Estimated by a model fitted to DFT

{"formula": "film of TlSe (211) on KCuO2 (010)", "xc": "estimated r²SCAN+rVV10", "work of separation [J/m2]": 0.5}
{"formula": "film of Ir4Si5 (100) on PtSi (100)", "xc": "estimated r²SCAN+rVV10", "work of separation [J/m2]": 3.5}